A fitted model's guesses for possibly hypothetical materials.

Q: What does ML-HSE06 + SOC give for the InAlSb (43.75% In)/InAlSb (12.5% In) interface, strained to AlSb (001) (remark: this method failed a lab check)?
A: The band offset VBM(In₀.₄₃₇₅Al₀.₅₆₂₅Sb) − VBM(In₀.₁₂₅Al₀.₈₇₅Sb) is 0.2 eV.

Task: estimate the ML-HSE06 + SOC result for the InGaAs (25% In)/ZnSSe (62.5% Se) interface, strained to GaSb (001) (remark: this method failed a lab check).
Answer: band offset CBM(ZnS₀.₃₇₅Se₀.₆₂₅) − CBM(In₀.₂₅Ga₀.₇₅As) 0.5 eV

Q: What does ML-r²SCAN give for the (3 0 1̄) face of Y₃N₂ (C2/m)?
A: The WF is 2.5 eV.

Task: estimate the ML-r²SCAN and PBEsol+U result for YZn₂AlSe₅ (P1̄).
Answer: static εr 12

Q: What does ML-HSE06 give for amorphous Si₀.₈Al₀.₂O₁.₉ (remark: a learned potential made the glass)?
A: The estimated gap with tail states is 6.1 eV.

Task: estimate the ML-r²SCAN+rVV10 with HSE06 band edges result for monolayer SnS on RuO2(110) (remark: this method failed a lab check).
Answer: ΦBn 1.2 eV

Task: estimate the ML-r²SCAN+rVV10 with HSE06 band edges result for a cubic TmTl(111)/tetragonal strontium orthotitanate (001) Schottky contact (remark: this method failed a lab check; 4f levels left out).
Answer: ΦBn -0.1 eV

Task: estimate the ML model of a learned potential result for amorphous Si₀.₇₈La₀.₁₉Mg₀.₀₃OxNy (N/(N+O) = 0.19).
Answer: density 3.3 g/cm^3

Q: What does ML-r²SCAN give for ErSi on GaN(0001)?
A: The interfacial energy per unit area (γ_int) is 0.5 J m-2.

Q: What does ML-r²SCAN+rVV10 give for bilayer ThOsTe₄ (remark: this method failed a lab check)?
A: The separation energy per unit area is 0.34 J m-2.

Q: What does ML-r²SCAN give for the (0 0 1) face of Al₂₁Ga₈O₃ (I4/mmm)?
A: The WF is 4.4 eV.

Q: What does ML-r²SCAN+rVV10 give for CsAsTe₂ (P2₁/c)?
A: The modulus of rigidity is 6 GPa.

Task: estimate the ML-r²SCAN with HSE06 band edges result for In replacing Ti in ordered Hf₀.₈₇₅Ti₀.₁₂₅O₂ (P1) (remark: further charges may be stable).
Answer: ε(0/−1) − Ev 0.9 eV

Q: What does ML-r²SCAN+D3 give for amorphous Ge32Ga16Si11Se41 (remark: a learned potential made the glass)?
A: The formation energy E_f is -0.2 eV per atom.

Task: estimate the ML-r²SCAN+rVV10 with HSE06 band edges result for a cubic TmMg(100)/orthorhombic calcium titanate (010) Schottky contact, lattice match 4 (remark: this method failed a lab check; 4f levels left out).
Answer: ΦBn 0.1 eV

Q: What does ML-r²SCAN with HSE06 band edges give for RhIn on germanium(111) (remark: this method failed a lab check)?
A: The ΦBn is 0.7 eV.

Task: estimate the ML-HSE06 result for the (011̄2) face of AlRhF₆ (R3̄) (from the bulk band edges).
Answer: ionization energy 10.4 eV

Task: estimate the ML-r²SCAN result for WMo₂C₃ (P6₃/mmc).
Answer: estimated energy band gap 0.0 eV

Q: What does ML-r²SCAN on a learned potential's paths give for P migration by the vacancy mechanism in NbO(PO4) (P4/n) (charge: 2, path: the easiest)?
A: The migration energy is 2.8 eV.

Q: What does ML-r²SCAN+rVV10 with HSE06 band edges give for a rhombohedral Pt₂Te₃(0001)/monoclinic arsenic telluride (100) Schottky contact (remark: this method failed a lab check)?
A: The ΦBn is 0.3 eV.

Q: What does ML-r²SCANh give for Y₁₆PtGa₁₅O₄₈ (P1̄)?
A: The formation energy is -3.0 eV per atom.

Q: What does ML-r²SCAN give for HoCuS₂ (Pnma)?
A: The clamped-ion permittivity ε∞ computed with the r2SCAN functional is 7.1.

Q: What does ML-r²SCAN+rVV10 give for the cubic Sc₃InN(100)/orthorhombic Cr₃C(001) interface (remark: this method failed a lab check)?
A: The work of separation per unit area is 4.1 J m-2.

Q: What does ML-r²SCAN+U give for LaSi₃O₆ (P2₁/m)?
A: The formation energy is -3.0 eV per atom.

Task: estimate the ML-r²SCAN result for Hf₂₅Zr₁₅Ti₃W₂ (P6̄2m).
Answer: bulk modulus 108 GPa

Task: estimate the ML-r²SCAN with HSE06 band edges result for ZrNi2Si2 on Si(111) (remark: this method failed a lab check).
Answer: ΦBn 0.5 eV

Q: What does ML-r²SCAN give for the Ba_Ta + Ta_Ba antisite pair in Ba₂TaP₃ (C2/c) (charge: 0)?
A: The defect formation energy E_form of a closely spaced antisite pair is 3.7 eV.

Task: estimate the ML-r²SCAN result for Mg₂CuAl (P2₁/m).
Answer: modulus of rigidity 32 GPa

Task: estimate the ML-r²SCAN+rVV10 result for a dilute solid solution of ruthenium in bismuth (R3̄m).
Answer: solution enthalpy referenced to the pure solute element 2.4 eV

Task: estimate the ML-r²SCAN with HSE06's shift result for amorphous B₂O₃-SiO₂-GeO₂ (29 mol% B₂O₃ and 23.2 mol% GeO₂, balance SiO₂) (remark: a learned potential made the glass; this method failed a lab check).
Answer: estimated Tauc bandgap Eg 6.5 eV

Q: What does ML-r²SCAN+rVV10 with HSE06 band edges give for Aea2 Si2CN4(100) on Pnma SrCaSn(001)?
A: The band offset VBM(Si₂CN₄) − VBM(SrCaSn) is -3.4 eV.

Task: estimate the ML-r²SCAN result for Cd₃Si₃Ag₆Te₆Se₂S₄ (I4̄).
Answer: clamped-ion permittivity ε∞ computed with the r2SCAN functional 7.7